Estimates for ideal, clean interfaces

Ni3Se2(10-11) [R32] on a CdAs2(110) [I4122] substrate; surrogate r2SCAN+rVV10 (remark: this method failed a lab check: work of separation); interfacial work of separation 0.74 J m⁻²
Ir2P(100) [Fm-3m] on an Al2O3(100) [C2/m] substrate; surrogate r2SCAN+rVV10 (remark: this method failed a lab check: work of separation); interfacial work of separation 1.63 J m⁻²
TiO(001) [C2/m] on a Zn(0001) [P63/mmc] substrate; surrogate r2SCAN+rVV10; interfacial work of separation 1.77 J m⁻²
RuAl2(001) [Fddd] on a CaGa2As2(10-14) [R-3m] substrate; surrogate r2SCAN+rVV10; interfacial work of separation 1.45 J m⁻²
CoSn2(110) [I4/mcm] on a NiCl2(0001) [R-3m] substrate; surrogate r2SCAN+rVV10 (remark: this method failed a lab check: work of separation); interfacial work of separation 0.3 J m⁻²
I41/amd Sn(101) on P63/mmc Sr(10-10); surrogate r2SCAN+rVV10; interfacial work of separation 1.69 J m⁻²
ScAl3(110) [Pm-3m] on a LaInO3(001) [Pnma] substrate; surrogate r2SCAN+rVV10 (remark: this method failed a lab check: work of separation); interfacial work of separation 3.03 J m⁻²
P4/mmm TiAl(110) on R-3m RbYS2(11-20); surrogate r2SCAN+rVV10 (remark: this method failed a lab check: work of separation); interfacial work of separation 0.92 J m⁻²
BaZnO2(0001) [P3121] on a WSe2(0001) [P63/mmc] substrate; surrogate r2SCAN+rVV10; interfacial work of separation 0.44 J m⁻²
ZnGa2S4(100) [I-4] on a 4H SiC(11-20) substrate; surrogate r2SCAN+rVV10; interfacial work of separation 1.29 J m⁻²
TbMg(100) [Pm-3m] on a BaCu2O2(001) [I41/amd] substrate; surrogate r2SCAN+rVV10 (remark: this method failed a lab check: work of separation); interfacial work of separation 2.77 J m⁻²
KZnF3(110) [Pm-3m] on an AgAlS2(101) [I-42d] substrate; surrogate r2SCAN+rVV10; interfacial work of separation 1.07 J m⁻²
ThNi2(10-10) [P6/mmm] on a GeSe(100) [Pnma] substrate; surrogate r2SCAN+rVV10 (remark: this method failed a lab check: work of separation); interfacial work of separation 2.47 J m⁻²
Sr4P2O(101) [I4/mmm] on a NaI(100) [Fm-3m] substrate; surrogate r2SCAN+rVV10; interfacial work of separation 0.52 J m⁻²
V(100) [Im-3m] on a NiO(100) [Fm-3m] substrate; surrogate r2SCAN+rVV10 (remark: this method failed a lab check: work of separation); interfacial work of separation 2.88 J m⁻²
Sc(0001)/N-terminated Ti3AlN(001) (antiperovskite type) stack; surrogate r2SCAN+rVV10 (remark: this method has passed no lab check, and failed one on pairs that react); interfacial work of separation 3.11 J m⁻²
Pnma LaInO3(100) on I-42d CuGaS2(101); surrogate r2SCAN+rVV10; interfacial work of separation 1.17 J m⁻²
NbB(010) [Cmcm] on a TeO3(01-12) [R-3c] substrate; surrogate r2SCAN+rVV10 (remark: this method failed a lab check: work of separation); interfacial work of separation 7.12 J m⁻²
P6/mmm YSi2(10-11) on Fm-3m Ca(100); surrogate r2SCAN+rVV10; interfacial work of separation 1.72 J m⁻²
As2Te3(001) [C2/m] on a RbYS2(0001) [R-3m] substrate; surrogate r2SCAN+rVV10; interfacial work of separation 0.31 J m⁻²
Sc2C(0001) [P-3m1] on a CaTe(100) [Fm-3m] substrate; surrogate r2SCAN+rVV10 (remark: this method failed a lab check: work of separation); interfacial work of separation 1.01 J m⁻²
Pm-3m ScPt(110) on I4/mcm TlInTe2(110); surrogate r2SCAN+rVV10 (remark: this method failed a lab check: work of separation); interfacial work of separation 1.53 J m⁻²
YbIn(111) [Pm-3m] on a Cu(111) [Fm-3m] substrate; surrogate r2SCAN+rVV10; interfacial work of separation 2.6 J m⁻²
Cr3C(010) [Pnma] on an YGe(001) [Cmcm] substrate; surrogate r2SCAN+rVV10; interfacial work of separation 3.45 J m⁻²